| formula | space group | functional | elastic constant (C44) [GPa] |
|---|---|---|---|
| In14Te7S15 | I4_1md | ML-r²SCAN+rVV10 and r²SCAN | 11.5 |
| C10H12Br6N4O | Fdd2 | ML-r²SCAN | 6.1 |
| zirconium copper silicide (ZrCu3Si2) | C2/m | ML-r²SCAN | 83.7 |
| samarium manganese germanide (SmMn7Ge12) | Im-3 | ML-r²SCAN+U | 48.7 |
| yttrium tin carbide (Y4Sn2C) | I4/mmm | ML-r²SCAN | 29.9 |
| hafnium yttrium sulfide (HfYS6) | Pm | ML-r²SCAN+rVV10 | 18.2 |
| hafnium zinc titanium carbide (Hf4ZnTiC2) | R3 | ML-r²SCAN | 58.3 |
| Tm2GeTe4 | C2/m | ML-r²SCAN+rVV10 | 24.5 |